Estimated by a model fitted to DFT

With ML-estimated r2SCAN+rVV10, we obtain for trigonal calcium magnesium nitride (101̄1) on top of trigonal Hf₂N₂S(011̄1) an interfacial work of separation of 1.47 J/m2.

Calculations on TiAl(101) on GeO2(0001) (quartz structure) with ML-estimated r2SCAN+rVV10 (remark: this method failed a lab check: a work of adhesion's change between two substrates) yield an interfacial work of separation of 1.34 J/m2.

With ML-estimated r2SCAN+rVV10, we obtain for monoclinic copper germanium selenide (010) on top of orthorhombic strontium stannate (001) an interfacial work of separation of 1.22 J/m2.

Calculations on Fm-3m SrTe(100) on Pm-3m BaZrO3(100) with ML-estimated r2SCAN+rVV10 yield an interfacial work of separation of 0.65 J/m2.

Calculations on face-centered cubic gold(111) on top of hexagonal scandium diboride (0001) with ML-estimated r2SCAN+rVV10 yield an interfacial work of separation of 3.46 J/m2.

With ML-estimated r2SCAN+rVV10, we obtain for Pnma ZrPtGe(100) on Fm-3m Co(100) an interfacial work of separation of 3.73 J/m2.

With ML-estimated r2SCAN+rVV10, we obtain for a Cu₃Au(111)/zirconium silicate (100) stack (remark: this method failed a lab check: a work of adhesion's change between two substrates) an interfacial work of separation of 0.81 J/m2.

Calculations on rhombohedral Bi₃Se₄(0001) on top of Mn5Si3-type pentatitanium trisilicide (0001) with ML-estimated r2SCAN+rVV10 yield an interfacial work of separation of 3.01 J/m2.

Calculations on Pm-3m Pd3Sn(100) on Pnma SrZrO3(010) with ML-estimated r2SCAN+rVV10 (remark: this method failed a lab check: work of separation) yield an interfacial work of separation of 1.73 J/m2.

Calculations on orthorhombic tungsten diphosphide (010) on top of hexagonal neodymium(0001) with ML-estimated r2SCAN+rVV10 yield an interfacial work of separation of 2.93 J/m2.

Calculations on tetragonal Y₂BiO₂(101) on top of polar orthorhombic zirconia(100) with ML-estimated r2SCAN+rVV10 (remark: this method failed a lab check: work of separation) yield an interfacial work of separation of 1.79 J/m2.

With ML-estimated r2SCAN+rVV10, we obtain for Imm2 Cu2SnTe3(010) on P63/mmc Mg(0001) an interfacial work of separation of 0.84 J/m2.